# Estimates from a network trained on simulations for materials that may not exist (not simulated directly)

- tetragonal Co3Au4 (I4/mmm, no. 139): ML-r2SCAN abs(P(E_F)) 30.8 %
- trigonal BaAg2InSn (P3m1, no. 156): ML-r2SCAN Poisson ratio (ν) 0.336
- Tm14H6BiClV2O4 (P-1): ML-r2SCAN+rVV10 cohesive energy 5.12 eV atom⁻¹
- Mg3CdTe4 (P-43m): ML-r2SCAN+rVV10 and r2SCAN average longitudinal optical (LO) phonon energy 29.2 meV
- triclinic Cs8KNa3Ta4O16 (P-1, no. 2): ML-r2SCAN bandgap (r2SCAN, SOC not included) 4.18 eV
- orthorhombic Sr2HfZrGa4Ir4 (Pmmm, no. 47): ML-r2SCAN unscreened intraband plasma energy 3.41 eV
- monoclinic Ca3Zn2Sn4 (C2/m, no. 12): ML-r2SCAN density of states at the Fermi level with spin-orbit coupling 0.217 per eV per atom
- trigonal ZrGaCu2O (P3m1, no. 156): ML-r2SCAN LSPR quality factor −ε′/ε″ (λ = 633 nm) 0.02